Estimated by a model fitted to DFT

Within ML-HSE06, As in place of one Hf atom next to B at a Hf site in monoclinic HfO2 is found to have a stabilization energy of the pair in As_Hf(+1) + B_Hf(0) → As_Hf–B_Hf(+1) of 0.75 eV.